# ML estimates for known or invented materials (not calculations)

Compound; Space group; Case; Functional; Remark; Result
BaBiS₃; No. 19; -; ML-r²SCAN+rVV10; -; CBM effective mass 0.66 m_e
PbCo₂Mn₂O₈; No. 110; -; ML-r²SCAN+U; -; modulus of rigidity (G) 69 GPa
monolayer PtS2 on Cu3Au(111); -; -; ML-r²SCAN+rVV10; -; unrelaxed W_sep 1.12 J/m2
Fm-3m ScSb(100) on R-3m BaGeF6(11-20); -; -; ML-r²SCAN+rVV10 with HSE06 band edges; this method failed a lab check; φ_Bn 1.41 eV
Nd₂Zr₃N₃; No. 12; -; ML-r²SCAN; -; formation enthalpy -1.38 eV/atom
Zr₀.₆Hf₀.₄O₁.₂₂N₀.₅₂/GaAs insulator-semiconductor interface; -; -; ML-r²SCAN with hybrid band edges; "a learned potential made the glass; this method failed a lab check"; ΔE_c (barrier for electrons) 1.04 eV
Y₂Si₂MoO₉; No. 81; -; ML-r²SCAN; -; CBM effective mass 6.4 m_e
FrCaAlF₆; No. 74; F on the Ca site, in the growth limit that most favours this defect; ML-r²SCAN with HSE06 band edges; further charges may be stable; defect formation enthalpy with the Fermi energy at midgap -0.16 eV
CoNbSiO₆; No. 29; -; ML-r²SCAN+U; -; hole effective mass 4.0 m_e
KLaO₂ (101̄1) grown on rhombohedral Al₂O₃ (0001); -; -; ML-r²SCAN+rVV10; this method failed a lab check; work of separation per unit area 1.81 J/m2
amorphous CaO-HfO₂ (48 mol% HfO₂, balance CaO); -; -; ML-r²SCAN+rVV10; a learned potential made the glass; formation energy per atom -3.50 eV/atom
Sr₄NbB₂I₂N₅; No. 11; (001) surface plane; ML-r²SCAN; -; ionization potential 3.35 eV
Zr₄Au₂Ga₅; No. 10; -; ML-r²SCAN; -; unscreened plasma frequency 3.13 eV
CeIn8S4; I4/m; -; ML-r²SCAN+rVV10; -; formation enthalpy -0.60 eV/atom
CaHI (001)/BiOF (001) interface; -; -; ML-r²SCAN+rVV10 with HSE06 band edges; -; valence-band edge of CaHI above that of BiOF 0.97 eV
Cu; -; N as a dilute alloying solute; ML-r²SCAN; -; heat of solution with respect to the pure elemental solute 2.05 eV
Al0.75Ga0.25As0.4375P0.5625/Al0.0625Ga0.9375As on AlAs0.875Sb0.125(001); -; -; ML-HSE06 + SOC; this method failed a lab check; conduction-band edge of Al₀.₀₆₂₅Ga₀.₉₃₇₅As above that of Al₀.₇₅Ga₀.₂₅As₀.₄₃₇₅P₀.₅₆₂₅ 0.00 eV
KSi₂; No. 164; -; ML-GGA-PBEsol; -; predicted bandgap 0.00 eV
TiAl₃ (112) deposited on Rb₂PbCl₆ (100); -; -; ML-r²SCAN+rVV10 with HSE06 band edges; this method failed a lab check; φ_Bn 0.34 eV
C₂H₆N₈O₃Pb; No. 14; -; ML-r²SCAN+rVV10; -; CBM effective mass 4.6 m_e
Ta₃Ru₂C₂O; No. 19; -; ML-r²SCAN+rVV10; -; predicted bandgap 0.00 eV
CaHf2N3Br; P-1; -; ML-r²SCAN+rVV10; -; predicted bandgap 2.14 eV
La3AlPo3O3; C2; -; ML-r²SCAN; -; formation enthalpy -2.56 eV/atom
Be(0001) on Pb-ended PbTiO3(100) (tetragonal perovskite structure); -; -; ML-r²SCAN+rVV10 with HSE06 band edges; -; φ_Bn 2.03 eV